Machine-learning estimates, not calculations

quartz (silica) in P3221, defect pair of germanium on the silicon site and copper on the silicon site / estimated HSE06 / pair binding energy for Cu_{Si}′ + Ge_{Si}× -> (Cu_{Si}-Ge_{Si})′ (positive = bound): 0.28 eV
baddeleyite-type hafnium oxide, defect pair of beryllium at an interstitial site and aluminum on the hafnium site / estimated HSE06 / pair binding energy for neutral defects (positive = bound): 4.11 eV